Approximate values from a learned model

| Crystal | Symmetry | System | Theory | Ionization potential [eV] |
|---|---|---|---|---|
| AgZn₂InTe₄ | I-42m | (101) surface, from the bulk band edges | ML-r2SCAN+rVV10 | 5.27 |
| Sr₃CaPtO₆ | R-3c | (11-20) surface, from the bulk band edges | ML-HSE | 4.00 |
| GaMoVF₆ | C2 | (10-1) surface, from the bulk band edges | ML-HSE | 5.80 |
| Mg2NbIr | F-43m | (311) surface, from the bulk band edges | ML-HSE | 3.68 |